Predictions of a model fitted to DFT for real and hypothetical materials (not calculations).

ML-r²SCAN predicts that RhAu5Sn2 (Pbam) has a formation energy of -0.07 eV/atom.

ML-r²SCAN gives TiAs8O18 (C2/c) a formation energy of -1.46 eV/atom.

ML-r2SCAN+rVV10 gives thorium nitride chloride (Pmmn) a formation energy of -2.39 eV/atom.

ML-r²SCAN gives TaVO5 (Pnma) a formation energy of -2.84 eV/atom.